rubidium copper sulfide RbCuS4 (space group P212121), (001) surface plane | ML-r²SCAN+rVV10 | IP: 3.99 eV
cesium lanthanum neptunium selenide Cs2LaNpSe4 (space group P-3m1), (0001) surface plane | ML-vdW-DF-cx | IP: 1.35 eV
GeLa2Se4 (space group Cmce), (100) surface plane | ML-r2SCAN meta-GGA | IP: 5.22 eV
SnZnAsP (space group I212121), (013) surface plane | ML-r²SCAN+rVV10 | IP: 5.18 eV
rubidium gold oxide Rb3AuO3 (space group P42/mnm), (101) surface plane | ML-r2SCAN meta-GGA | IP: 2.65 eV
CaSi2B2Se8 (space group Pnma), (100) surface plane | ML-r2SCAN meta-GGA | IP: 5.78 eV
barium manganese trioxide (BaMnO3) (space group P63/mmc), (10-10) surface plane | ML-r²SCAN+U | IP: 4.30 eV
BiInWO6 (space group P-62c), (10-12) surface | ML-r2SCAN meta-GGA | IP: 6.88 eV
MgGa4O7 (space group C2/c), (110) surface | ML-r2SCAN meta-GGA | IP: 6.96 eV
TiPoO4 (space group P21), (110) surface | ML-r²SCAN+U | IP: 6.75 eV
Ta2SeO8 (space group P21/c), (100) surface plane | ML-r2SCAN meta-GGA | IP: 8.34 eV
MgFe3P4O14 (space group P21/c), (010) surface plane | ML-r²SCAN+U | IP: 5.35 eV
yttrium magnesium selenide Y2MgSe4 (space group Pnma), (100) surface plane | ML-r²SCAN+rVV10 | IP: 6.18 eV
strontium molybdenum fluoride Sr3Mo2F9 (space group R-3c), (01-12) surface plane | ML-r2SCAN meta-GGA | IP: 4.00 eV
argentous fluoride (AgF) (space group P63mc), (10-10) surface plane | ML-r2SCAN meta-GGA | IP: 6.17 eV
thallium vanadium selenide Tl3VSe4 (space group Pnma), (210) surface plane | ML-r²SCAN+rVV10 | IP: 5.41 eV